Values estimated by a neural network for known or invented materials (not first-principles results).

formula	space group	system	method	remark	result
InSbF6	P-1	(-212) surface, from the bulk band edges	ML-HSE06	-	IP 7.8 eV
cubic antiperovskite Ni<sub>3</sub>CuN	-	-	ML-r2SCAN	-	bulk elastic modulus 220 GPa
amorphous As28Ge23Ga10Te30Se9	-	-	an ML model of a learned potential	-	specific mass 5.0 g/cm3
Sr6Nb8Si5	Pnma	neutral Si vacancy, Si-rich	ML-r2SCAN	-	defect formation energy 3.4 eV
C2H10AlB5N2O10	Pc	-	ML-r²SCAN+rVV10	-	electron effective mass m* 0.8 mₑ
Bi<sub>2</sub>OS	R-3m	-	ML-r2SCAN	-	bulk elastic modulus 79 GPa
K7Na3Tl6Zn6Cl28	C2/c	-	ML-r²SCAN+rVV10	-	electron effective mass m* 1.4 mₑ
SiO<sub>2</sub> (001) [P4<sub>1</sub>2<sub>1</sub>2] grown on orthorhombic CoAsS (010)	-	-	ML-r²SCAN+rVV10	this method failed a lab check	work of separation per unit area 1.4 J m-2
amorphous aluminum silicon zirconium oxide (Si/(Al+Si+Zr) = 0.24, Zr/(Al+Si+Zr) = 0.07)	-	-	ML-r2SCAN	a learned potential made the glass	dielectric constant κ (static) 8
ZrN (100)–ML WS<sub>2</sub> interface	-	-	ML-r²SCAN+rVV10	-	rigid work of separation 1.1 J m-2
CuGaI2	I-42d	(110) surface	ML-r²SCAN+rVV10	-	IP 5.0 eV
MoPt6Au	P4/mmm	-	ML-r2SCAN	-	unscreened plasma frequency 3.9 eV
YNbO4	I41/a	-	ML-r2SCAN	-	bulk elastic modulus 145 GPa
AsTe<sub>2</sub>	P2<sub>1</sub>	(1 0 0) surface plane, from the bulk band edges	ML-r²SCAN+rVV10	-	IP 4.9 eV
Sc<sub>2</sub>WO<sub>6</sub>	P2/c	-	ML-r2SCAN	without LO-TO splitting	top zone-centre optical mode 869 cm⁻¹
VCoRhCu	F-43m	(1 1 0) surface plane	ML-r2SCAN	-	r²SCAN adsorption energy of O -1.5 eV